Surrogate-model predictions

Compound; Functional; Work of separation W_sep [J/m^2]
Ti3SiC2(10-12) (P63/mmc) on a NbRu(101) (P4/mmm) substrate; ML-estimated r2SCAN+rVV10; 4.2
P4/mmm CuAu(110) on P41212 Ti5Si4(001); ML-estimated r2SCAN+rVV10; 3.2